Predictions of a model fitted to DFT for possibly hypothetical materials.

Q: What does ML-r²SCAN+rVV10 give for the (20-1) face of monoclinic Pb2OsO2F4 (space group C2/m) (from the bulk band edges)?
A: The ionization potential is 5.47 eV.

Task: estimate the ML-HSE06 result for the (011) surface of BiNi2O2(PO4) (space group Pnma) (from the bulk band edges).
Answer: ionization potential 6.51 eV